Machine-learning estimates, not calculations

Within estimated HSE, In on Zr's site next to Mg on Zr's site in monoclinic ZrO2 [P21/c] is found to have a complex binding energy (energy released on pairing) for (In_Zr–Mg_Zr) (q = -3) formed from In_Zr (q = -1) + Mg_Zr (q = -2) of -0.26 eV.

A Nᵢ-V_Hf pair in baddeleyite-type HfO₂ was studied in estimated HSE (remark: shallow levels aren't counted), where its (−/2−) CTL above the VBM equals 2.12 eV.

A Nb_Ti-Br_O pair in anatase TiO₂ was studied in ML-predicted HSE, where its complex binding energy (energy released on pairing) for Fermi energy at mid-gap equals -0.28 eV.

Diffusion of C-site Ru via C vacancies in diamond-cubic C (net charge 0) was studied in estimated r²SCAN, where its migration barrier equals 8.72 eV.